ML estimates for possibly hypothetical materials (not simulated directly).

LiLuZn6Au2La2(10-12) slab (P6/mmm)
functional: ML-r2SCAN meta-GGA
WF: 3.41 eV

CsSbI4 (C2/m)
functional: ML-r²SCAN+rVV10
CBM effective mass: 0.46 m_e

K2Cu2PaSe4 (C2/m)
functional: ML-r²SCAN+rVV10
hole effective mass mh*: 3.9 m_e

CuSnMoO6 (P321)
functional: ML-r2SCAN meta-GGA
εs: 31.2

PrBi2O5 (Cmcm)
functional: ML-r2SCAN meta-GGA
shear modulus: 33.0 GPa

LaY4N5 (I4/m)
functional: ML-r2SCAN meta-GGA
heat of formation: -1.85 eV per atom

Sr(001) on Si-terminated X1 oxyorthosilicate-type La2SiO5(010)
functional: ML-r²SCAN+rVV10
remark: this method failed a lab check
work of separation: 0.81 J m⁻²

a-Nb–P–Ca–O (20 at.% Nb, 6.4 at.% P, 3.9 at.% Ca and 69.7 at.% O)
functional: ML-r²SCAN with HSE06's shift
remark: a learned potential made the glass; this method failed a lab check
predicted E_Tauc: 4.31 eV